Estimated by a model fitted to DFT

Q: What does surrogate r²SCAN+rVV10 give for R-3m RbLuO2(0001) on P42/mnm ZnF2(101)?
A: The work of separation is 0.44 J/m².